Estimates, from a fitted model

# ML-estimated lattice thermal conductivity κ_L [W m⁻¹ K⁻¹]; ML-estimated melting point [kelvins]; ML-estimated formation energy [eV/atom]; ML-estimated Debye characteristic temperature [kelvins]
Ca3GeS 1.66 1711 -1.31 360
La3Sb4Pd3 1.63 1664 -1.14 240
TmIr3Si2 7.5 2323 -0.96 340
sodium silver selenide NaAg4Se3 0.273 1012 -0.35 160
yttrium magnesium antimonide Y3Mg3Sb4 2.75 1680 -0.89 280
NdAg3Al7 intermetallic 2.68 1239 -0.26 380
cadmium tin antimonide CdSnSb2 2.74 679 -0.05 200
copper silver bismuth sulfide Cu0.004Ag0.006Bi2S3 0.99 1038 -0.30 190
HoBa2O2 2.28 1752 -2.45 230
Ce0.91Fe3.99Ni0.01Sb11.97 1.55 1212 -0.23 300
cerium zinc arsenide Ce4Zn2As5 2.12 1732 -1.23 260
MnNRb 3.78 1053 -0.32 250
YbIrSe 5.5 1946 -1.17 210
niobium platinum selenide Nb2Pt3Se8 3.58 1242 -0.62 190
Ca5Ga2Bi6 intermetallic 0.89 1046 -0.71 170
niobium cobalt tin antimonide Nb0.86CoSn0.95Sb0.05 6.4 1608 -0.31 390